Machine-learning estimates, not calculations

- polar orthorhombic HfO2, Cu(Hf) diffusing via V(Hf) in charge state -6: ML-HSE06 hopping barrier for long-range diffusion 2.33 eV
- 4H-SiC in P63mc, complex of I on the Si sublattice and the B_Si substitutional defect at nearest-neighbour separation: ML-HSE06 binding energy associated with B_Si(-1) + I_Si(+3) → B_Si–I_Si(+2) 1.47 eV
- θ-Al2O3, Na_i interstitial beside interstitial Be: ML-HSE06 neutral-state association energy 0.52 eV
- β-Ga2O3, nearest-neighbor pair of an O atom at an interstitial site and B on the Ga site: ML-predicted HSE06 (remark: shallow levels aren't counted) thermodynamic charge transition level (+1/0) from the valence band 1.6 eV
- wurtzite GaN in P63mc, Be on Ga's site next to Cu on Ga's site: ML-predicted HSE06 (remark: shallow levels aren't counted) ε(-1/-2) − E_V 1.14 eV
- m-ZrO2, complex of O on the Zr sublattice and a single K interstitial at nearest-neighbour separation: surrogate HSE06 binding energy (positive if they attract) (O_Zr(-4) + K_i(+1) → O_Zr–K_i(-3)) 2.29 eV
- alpha-quartz SiO2 in P3221, single Sn atom replacing Si as a nearest neighbour of the V_O defect: ML-HSE06 (remark: shallow levels aren't counted) 0/-1 ionization level above the VBM 6.23 eV
- beta-Si3N4, C-on-Si substitution immediately neighbouring C occupying one Si site: ML-predicted HSE06 binding energy at E_F = mid-gap 0.48 eV